formula; space group; system; method; remark; result
P4/mmm CoPt(001) on F-43m NbFeSb(100); -; -; ML-r²SCAN+rVV10; this method failed a lab check; work of separation 3.8 J/m²
BaZrP2 (barium zirconium phosphide); No. 122; -; ML-HSEsol; -; static permittivity 17
Y11Ni2Sn5Ge4 (yttrium nickel tin germanide); No. 82; -; ML-r²SCAN; -; estimated band gap 0.0 eV
Ti6CdGe4O20(101) slab; No. 4; from the bulk band edges; ML-HSE06; -; ionization energy 6.4 eV